Q: What does ML-r²SCAN give for Sc₃Cs₂TaN₆ in C2/m?
A: The Young's modulus is 161 GPa.

Task: estimate the ML-r²SCAN result for Mo16Fe31Sr in Fmm2.
Answer: Young's modulus 207 GPa

Task: estimate the ML-r²SCAN+rVV10 result for InHSe in P6̄m2.
Answer: Young's modulus 48 GPa

Task: estimate the ML-r²SCAN result for Ta₅Re₂Pt₂ in I4/mmm.
Answer: Young's modulus 287 GPa